Estimates from a network trained on simulations for materials that may not exist:

ML-r2SCAN+rVV10 gives monolayer PbI2 on 1T-TaSe2 an unrelaxed W_sep of 0.2 J/m2.